A fitted model's guesses for materials that may not exist.

ML-r2SCAN with HSE06's shift run on a-In0.45Sn0.4S0.15 (remark: a learned potential made the glass; this method failed a lab check) finished: predicted optical gap E_opt from Tauc extrapolation = 0.28 eV
an ML model of a dielectric-dependent hybrid+SOC run on interface of PbSnO3 with KTaO3, (001) orientation, at the in-plane lattice constant of LaGaO3 (remark: this method failed a lab check) finished: ΔE_c (KTaO3 relative to PbSnO3) = -0.08 eV
ML-r2SCAN meta-GGA run on Sr2Nd2O5 (space group Cmcm) finished: bulk modulus K = 104 GPa
ML-r2SCAN meta-GGA run on SrMgNi (space group Pnma), pair of Mg_Sr and Sr_Mg antisite defects, charge: 0 finished: total energy change on exchanging the positions of two nearby atoms = 1.05 eV
ML-r2SCAN, quasi-harmonic to first order run on Hf2Fe3Co (space group Pmma) finished: α_V/3 at 300 K (r2SCAN) = 8.1 ×10⁻⁶ K⁻¹
an ML model of the study of adsorption in HSE06 (starting from r2SCAN's structures) run on (11-20) Fe4GaGe3 surface (space group R3) finished: HSE06 ΔE_ads(H) = -0.38 eV
an ML model of the study of adsorption in HSE06 (starting from r2SCAN+rVV10's structures) run on Ti4Ni15Zn (space group P4/mmm), (211) surface finished: HSE06 ΔE_ads(S) = -2.75 eV
ML-HSE06+SOC run on interface of CdTe with Hg0.6875Cd0.3125S0.125Se0.0625Te0.8125, (001) orientation, at the in-plane lattice constant of CdTe (remark: this method failed a lab check) finished: ΔE_c (Hg0.6875Cd0.3125S0.125Se0.0625Te0.8125 relative to CdTe) = -0.97 eV
ML-r2SCAN meta-GGA run on Ni4Be3 (space group I4/mmm) finished: shear elastic modulus = 109 GPa
ML-r2SCAN+rVV10 run on Pt(001)/BaO-terminated cubic perovskite-type BaTiO3(001) (remark: this method failed a lab check) finished: work of separation = 1.04 J/m²
ML-r2SCAN meta-GGA run on Ir2Sc (space group P-3m1), (01-11) surface finished: workfunction = 4.42 eV
ML-r2SCAN meta-GGA run on Ca3In12FeSi (space group P-6m2) finished: predicted E_g = 0.00 eV